Neural-network predictions for materials that may not exist

With ML-r2SCAN meta-GGA, we obtain for Cd3Al deposited on a-ZrO2 (remark: a learned potential made the glass; this method failed a lab check) an effective metal work function of 3.74 eV.
With ML-r2SCAN meta-GGA, we obtain for Lu3Zr deposited on a-ZrO2 (remark: a learned potential made the glass; this method failed a lab check) an effective metal work function of 3.59 eV.
With ML-r2SCAN meta-GGA, we obtain for CuPt3Ga intermetallic (space group Cmcm) a predicted Eg of 0.00 eV.
Calculations on the (010) surface plane of ordered Hg0.5Zn0.5Te0.25Se0.75 (space group C2) with ML-r²SCAN+rVV10 yield a surface energy γ of 0.37 J/m².
With ML-r²SCAN+D3, we obtain for amorphous Si40Se60 (at.%) (remark: a learned potential made the glass) an energy of formation (E_form) of -0.34 eV per atom.
With ML-r2SCAN meta-GGA, we obtain for Mg2BaO3 (space group Imm2) a mh* of 1.84 m₀.
With ML-r²SCAN+rVV10, we obtain for Cs3Zr7RhCl20 (cesium zirconium rhodium chloride) (space group R-3c) a mh* of 6.4 m₀.
With an ML model of a dielectric-dependent hybrid+SOC, we obtain for BaTi0.75Ge0.25O3/NaNbO3 on LaAl0.5Ga0.5O3(001) (remark: this method failed a lab check) a valence band lineup (BaTi0.75Ge0.25O3 measured from NaNbO3) of 0.44 eV.
With ML-HSE06 hybrid DFT, we obtain for Mg2AlTiSi2O9F (space group P1) a clamped-ion dielectric permittivity ε(∞) of 2.98.
With ML-r2SCAN meta-GGA, we obtain for MgAu7Al2 (space group I4/mmm) a plasma energy ħω_p of 6.92 eV.
Calculations on KCdAlP2 (space group P2/m) with ML-HSEsol yield an εs of 11.9.
Calculations on KAg(CN)2 (space group P-31c) with ML-r2SCAN meta-GGA yield an effective mass of electrons of 0.73 m₀.
Calculations on La2Ni4MgSn intermetallic (space group P-3m1) with ML-r2SCAN meta-GGA yield a shear modulus of 29.7 GPa.
With ML-r2SCAN meta-GGA, we obtain for Ba7Ca16BeBr48 (barium calcium beryllium bromide) (space group P31m) an εs of 6.9.
Calculations on NiAl (110) in contact with Sr-terminated SrSnO3 (010) with ML-r²SCAN+rVV10 with HSE06 band edges yield an n-type SBH of 0.04 eV.
Calculations on Nb4Si3 (space group C2/c) with ML-r2SCAN meta-GGA yield an enthalpy of formation of -0.63 eV per atom.